Machine-learning estimates, not calculations

Task: estimate the surrogate HSE06 hybrid DFT result for the (Ag<sub>Hf</sub> + Sc<sub>Hf</sub>) complex in HfZrO<sub>4</sub> (space group #7) (an ordered alloy).
Answer: complex binding energy (Fermi level at the host's own trapped hole's level, isolated defects minus complex) 0.66 eV

Task: estimate the ML-HSE06 hybrid DFT result for the (Fe<sub>Al</sub> + Zn<sub>Al</sub>) complex in α-Al<sub>2</sub>O<sub>3</sub> (space group #167).
Answer: complex binding energy (neutral defects, isolated defects minus complex) 0.78 eV

Q: What does ML-HSE06 hybrid DFT give for the (I<sub>O</sub> + N<sub>O</sub>) complex in m-ZrO<sub>2</sub>?
A: The complex binding energy (neutral defects, isolated defects minus complex) is 3.75 eV.

Q: What does ML-HSE06 hybrid DFT give for the (B<sub>Zr</sub> + Y<sub>Zr</sub>) complex in zircon (ZrSiO<sub>4</sub>)?
A: The complex binding energy (neutral defects, isolated defects minus complex) is 1.25 eV.